ML estimates for materials that may not exist (not first-principles results):

[ML-r²SCAN+U] Li2Mn3O7 (space group #2): m_e* (DOS) = 4.0 mₑ
[ML-r²SCAN shifted to the HSE06 gap] NaAg(NO3)2 (space group #14): index of refraction at 589 nm = 1.74
[ML-r²SCAN+U+rVV10] CoGa2Cl8 (space group #15): ρ = 2.90 g/cm³
[ML-r²SCAN+rVV10] Be3Fe2In4Te12 (space group I-42m): largest atomic magnetic moment = 3.42 μB